At the ML model of the study of adsorption in HSE06 (starting from r2SCAN's structures) level, the (11-20) surface of Li3Ag3La (space group R3m) shows an E_ads(H) from HSE06 of -0.65 eV. According to ML-r2SCAN+rVV10, bilayer MnB₂N₂H₁₀ (remark: this method failed a lab check) has a work of separation of 0.287 J/m^2. At the ML-DFT-r2SCAN level, Ba4Nd2Cu6O13 (space group R3c) shows an effective mass of holes of 1.87 m0. According to ML-r2SCAN and r2SCAN+rVV10, rhombohedral C₆H₃₈B₂MgN₁₈ (space group R3̄) has a static dielectric constant κ of 3.99.